Provenance: each value below was estimated by a machine-learned model emulating the named method, and none was calculated or measured. Some random noise has been added.

The entry for Os(0001) in contact with MoN(10-10) (δ-MoN structure) across an interface containing O at 3/4 monolayer coverage (remark: not checked against measurements) records the estimated r2SCAN impurity-modified work of separation as about 1.3 J/m².
The estimated HSE06 number for the interstitial trapping energy (energy before capture minus energy after, neutral charge states throughout) of the complex formed when the Sc_i defect joins a dopant-vacancy complex of composition S3V in silicon is 2.45 eV.
Within estimated r2SCAN, the relaxed work of separation for the Cu3Au(111)/Al-ended Ti2AlN(0001) (211 MAX structure) junction incorporating 1/2 ML of N (remark: not checked against measurements) comes to 1.6 J/m².
The relaxed separation work obtained with estimated r2SCAN+rVV10 for the Rh(001)/zircon-type ZrSiO4(101) interface after the addition of 7.6 atoms of N per square nanometre (remark: this method failed a lab check: a work of adhesion's change between two substrates) is 1.05 J/m2.
The short answer is that the estimated HSE06 defect-defect binding energy for an extra S atom between lattice sites with the N interstitial as its nearest neighbour in cubic BN (remark: all defects neutral) is 4.1 eV.
Result for an overlayer of Pb(001) on MnP-type NiSi(111) with B impurities at 1.1e15 cm⁻² at the buried interface (remark: this method has passed no lab check, and failed one on pairs that react), estimated r2SCAN+rVV10 level, relaxed separation work (lower of the values for leaving the impurity on the film or on the substrate): 1.0 J/m².
Our estimated r2SCAN estimate of the work of separation after relaxation for the Ti(0001)/BaO-ended cubic perovskite-type BaZrO3(001) junction incorporating 4.5e14 H atoms per square centimetre (remark: not checked against measurements) is 1.26 J/m2.
Evaluating the interstitial-to-cluster binding energy for Mo at an interstitial site bound to the dopant-decorated vacancy Al2V in germanium (remark: all defects neutral) with estimated HSE06 gives 2.5 eV.
If you need the attachment energy (one extra neutral interstitial joining a neutral cluster, positive if bound) for the defect in germanium made by adding an extra W atom between lattice sites to a monovacancy with four Sb substituted in its first shell, estimated HSE06 gives about 1.3 eV.
Estimated HSE06 puts the pair stabilization energy (energy saved by combining two neutral defects into a neutral complex) for a pair of adjacent defects in SiGe comprising Au substituting for Ge and Sr substituting for Si at 1.7 eV.
For the neutral-pair binding energy for a defect pair in rhombohedral LaAlO3 with the B_Al substitutional defect next to the F-on-O substitution, the estimated HSE06 value is 1.9 eV.
Going by estimated r2SCAN+rVV10, the relaxed adhesion energy (work per area to split the interface, minimized over which surface keeps the impurity) for CuAu(101)/rhombohedral perovskite-type LaAlO3(10-10) with 6.4e14 atoms/cm² of S between film and substrate (remark: this method failed a lab check: a work of adhesion's change between two substrates) should be 0.55 J/m².
